Values estimated by a neural network (not calculations).

Li8N2S (P6_3/mcm, #193); ML-r²SCAN (remark: without LO-TO splitting); top zone-centre optical mode 700 1/cm
Sn2BeZnN4 (I-4, #82); ML-r²SCAN (remark: without LO-TO splitting); top zone-centre optical mode 728 1/cm
C19H15OP (P-3m1, #164); ML-HSE (remark: without LO-TO splitting); top zone-centre optical mode 3303 1/cm
Ga5O8H (P6_3mc, #186); ML-r²SCAN (remark: without LO-TO splitting); top zone-centre optical mode 3203 1/cm
ordered Cr2MoSe4.5S4.5 (Ibam, #72); ML-r2SCAN+rVV10 (remark: without LO-TO splitting); top zone-centre optical mode 492 1/cm
TiSn3O8 (Pnnn, #48); ML-r²SCAN (remark: without LO-TO splitting); top zone-centre optical mode 782 1/cm
Co4Cd2Mn2MgP6 (Pc, #7); ML-r²SCAN (remark: without LO-TO splitting); top zone-centre optical mode 426 1/cm
Sr5In2S8 (P2/c); ML-r²SCAN (remark: without LO-TO splitting); top zone-centre optical mode 344 1/cm
TiMgCa2O5 (Ima2, #46); ML-r2SCAN+D4 (remark: without LO-TO splitting); top zone-centre optical mode 782 1/cm
IrAlSe3 (R-3, #148); ML-r²SCAN (remark: without LO-TO splitting); top zone-centre optical mode 328 1/cm
CLi3RbN2O (P212121); ML-r2SCAN+rVV10 (remark: without LO-TO splitting); top zone-centre optical mode 2014 1/cm
InSmBa2Te5 (Cmc2_1, #36); ML-r2SCAN+rVV10 (remark: without LO-TO splitting); top zone-centre optical mode 195 1/cm
TaTiCaRbO6 (Pc, #7); ML-r2SCANh (remark: without LO-TO splitting); top zone-centre optical mode 905 1/cm
PbTe23S12O84 (P1); ML-r²SCAN (remark: without LO-TO splitting); top zone-centre optical mode 1198 1/cm
H3SbO3 (P213); ML-r²SCAN (remark: without LO-TO splitting); top zone-centre optical mode 3660 1/cm
GaLu3O6 (P-1, #2); ML-HSE (remark: without LO-TO splitting); top zone-centre optical mode 700 1/cm
K2P2O7 (C2/c, #15); ML-r²SCAN (remark: without LO-TO splitting); top zone-centre optical mode 1270 1/cm
Y5Si2 (P21/m); ML-r²SCAN (remark: without LO-TO splitting); top zone-centre optical mode 269 1/cm
Pb3Hg3Tl2U3S11 (Pca2_1, #29); ML-r2SCAN+rVV10 (remark: without LO-TO splitting); top zone-centre optical mode 328 1/cm
Ti3Sr2O8 (C2/m, #12); ML-r²SCAN (remark: without LO-TO splitting); top zone-centre optical mode 689 1/cm
TiCuBiO4 (Pca2_1, #29); ML-r²SCAN (remark: without LO-TO splitting); top zone-centre optical mode 739 1/cm
Bi2Cr2Y (I4/mmm, #139); ML-r²SCAN (remark: without LO-TO splitting); top zone-centre optical mode 214 1/cm
BiMoS3 (P63mc); ML-r²SCAN (remark: without LO-TO splitting); top zone-centre optical mode 395 1/cm
BaPtB2O6 (R-3, #148); ML-r²SCAN (remark: without LO-TO splitting); top zone-centre optical mode 1280 1/cm
Mg2In6Hg3As2Se11 (Aea2); ML-r2SCAN+rVV10 (remark: without LO-TO splitting); top zone-centre optical mode 313 1/cm
CrHf18CsO38 (Cc, #9); ML-r²SCAN (remark: without LO-TO splitting); top zone-centre optical mode 811 1/cm
CuMgGe (Pnma, #62); ML-r²SCAN (remark: without LO-TO splitting); top zone-centre optical mode 268 1/cm
Sn2RaBaO6 (R-3m, #166); ML-r2SCANh (remark: without LO-TO splitting); top zone-centre optical mode 730 1/cm
Sc2CdO4 (Fd-3m, #227); ML-r2SCANh (remark: without LO-TO splitting); top zone-centre optical mode 644 1/cm
W3Pd2Cu3Co5O22 (P1, #1); ML-r2SCAN+U (remark: without LO-TO splitting); top zone-centre optical mode 849 1/cm
FeRbP4O12 (C2/m, #12); ML-r²SCAN (remark: without LO-TO splitting); top zone-centre optical mode 1332 1/cm
Au2BaSiSe4 (I222, #23); ML-r2SCAN+rVV10 (remark: without LO-TO splitting); top zone-centre optical mode 401 1/cm